ML-r²SCAN+rVV10 gives KZrPS5 in C2/m a modulus of elasticity in shear of 9.7 GPa.
ML-r²SCAN+rVV10 predicts that amorphous HfZrAlOxNy (Hf:Zr:Al = 39:35:26, O:N = 72:28) (remark: a learned potential made the glass) has an elastic modulus of 156 GPa.
ML-HSE06 gives La vacancy in La2YB3O9 in C2/c (remark: further charges may be stable) a (1+/0) defect level above the top of the valence band of 1.00 eV.
ML-r2SCAN gives the (011) surface of LaCrSe3 in Pnma an E_surf of 0.65 J/m2.
ML-r²SCAN+rVV10 gives amorphous Ge0.65In0.35O1.825 (remark: a learned potential made the glass) an elastic modulus of 78 GPa.
ML-r²SCAN with hybrid band edges predicts that amorphous Si0.9Nb0.1O2.05 on InGaP2 (remark: a learned potential made the glass; this method failed a lab check) has a conduction band offset E_c(insulator) − E_c(semiconductor) of 2.76 eV.
ML-r²SCAN+rVV10 predicts that Cl3Pa in Cmcm, orthorhombic has an E_form of -2.21 eV/atom.
ML-r2SCAN gives ordered Sc2Te0.5Se2S0.5 in P-31c, trigonal (calculated at 300 K) a monoisotopic lattice thermal conductivity of 3.22 W/(m K).
ML-r²SCAN+rVV10 predicts that the (010) Ag3KO2 surface in C2/m, monoclinic (from the bulk band edges) has an ionization potential (IP) of 4.36 eV.
ML-r²SCAN+rVV10 gives amorphous In0.52Ge0.48O1.74 (remark: a learned potential made the glass) a density ρ of 5.72 g/cm³.
ML-r²SCAN+rVV10 with HSE06 band edges predicts that Ag(111) on BaSrTi2O6(100) [perovskite (110)] (remark: this method failed a lab check) has an electron injection barrier of 0.13 eV.
ML-r²SCAN+rVV10 gives amorphous ZrHfBaOxNy (Zr:Hf:Ba = 56:37:7, O:N = 50:50) (remark: a learned potential made the glass) a density ρ of 7.10 g/cm³.
ML-HSE06 gives Na2Pt3O6(O2) in C2/m (remark: without LO-TO splitting) a highest-frequency Γ mode without LO–TO splitting of 674 cm^-1.
ML-HSE06 gives amorphous Si0.37S0.63 (remark: a learned potential made the glass) an estimated gap without tail states of 3.66 eV.
ML-r²SCAN and r²SCAN+rVV10 predicts that Br6I6Li2Ru2Sn in R3, rhombohedral has a total (electronic + ionic) dielectric constant of 9.3.
ML-r²SCAN+rVV10 predicts that the (301) CaCs2H4 surface in I4/mmm, tetragonal has an E_surf of 0.34 J/m2.
ML-r2SCAN predicts that Sr3Ag7Ga2 in R-3m has an E_form of -0.24 eV/atom.
ML-r2SCAN predicts that the (100) As5Si11Ta8 surface in P4mm, tetragonal has an E_surf of 1.87 J/m2.
ML-r²SCAN+U predicts that the (0001) O9Rb2Si3U surface in P63/m, hexagonal has an E_surf of 0.54 J/m2.
ML-r²SCAN+rVV10 with HSE06 band edges gives CuSe2(010) on BiOF(001) (remark: this method failed a lab check) an electron injection barrier of 1.95 eV.
ML-HSE06 gives Cu2P6Si3Sn2 in I-42m, tetragonal an electronic contribution to the dielectric constant of 14.1.
ML-r2SCAN gives amorphous SiO2/HfO2 with an oxide layer of 50% Pm and 50% Zr, at 10.9×10¹⁴ cations/cm² (remark: a learned potential made the glass; this method failed a lab check; the HfO2 is largely crystalline) a ΔV_th of -0.329 V.
an ML model of the study of adsorption in HSE06 (starting from r²SCAN's structures) gives the (10-10) surface of BeW3O7 in P63 a HSE06 adsorption energy of H of -0.78 eV.
ML-r²SCAN+rVV10 gives BrCl5Cs2Ru in I4mm, tetragonal an electron band mass of 14.4 m₀.
ML-r2SCAN gives Hf2Ni2Sb in P4/mbm, tetragonal a modulus of elasticity in shear of 68 GPa.
ML-r²SCAN+rVV10 gives Ga2O4Pd in Immm, orthorhombic an estimated electronic band gap of 0.41 eV.
ML-r²SCAN+rVV10 predicts that AsGa2S6SbTe2 in C2221, orthorhombic has an electron band mass of 0.65 m₀.
ML-r²SCAN+rVV10 predicts that Nb5Se4(100)/cubic ZrO2(111) (remark: this method failed a lab check) has a work of separation per unit area of 0.47 J/m2.
ML-HSE06 gives lithium substituting for strontium in As2GeSr in I-42d, tetragonal (remark: further charges may be stable) a (0/1-) defect level above the top of the valence band of 0.00 eV.
ML-r2SCAN predicts that the (221) barium zinc oxide surface in Cmcm, orthorhombic (from the bulk band edges) has an ionization potential (IP) of 4.27 eV.
ML-r2SCAN predicts that the (0001) B7Cu3Se12 surface in P1, triclinic has an E_surf of 0.31 J/m2.
ML-r²SCAN+rVV10 gives Ag2Rb2SnTe4 in R3, rhombohedral a hole mass of 0.78 m₀.